Values estimated by a neural network for materials that may not exist

When BaAg2Al4 (Cmmm) is calculated with ML-r2SCAN, the rms Fermi velocity is 9 ×10⁵ m/s.